Surrogate-model predictions

compound	symmetry	case	theory	remark	(+2/+1) level measured from the valence band maximum [eV]
wurtzite AlN	P63mc	extra Fe atom between lattice sites immediately neighbouring Cl occupying one N site	surrogate HSE06	shallow levels aren't counted	4.47